Surrogate-model predictions

{"formula": "film of TaP(101) on AuZn(110)", "xc": "ML-estimated r2SCAN+rVV10", "work of separation [J/m²]": 2.4}
{"formula": "C2/c SrSiO3(10-1) on Cmc21 Ag2GeS3(100)", "xc": "ML-estimated r2SCAN+rVV10", "work of separation [J/m²]": 0.5}
{"formula": "film of Ti3Al(10-10) on CuGaTe2(110)", "xc": "ML-estimated r2SCAN+rVV10", "remark": "this method failed a lab check: work of separation", "work of separation [J/m²]": 2.4}
{"formula": "film of Ta2N(10-10) on LaFeO3(110)", "xc": "ML-estimated r2SCAN+rVV10", "remark": "this method failed a lab check: work of separation", "work of separation [J/m²]": 2.6}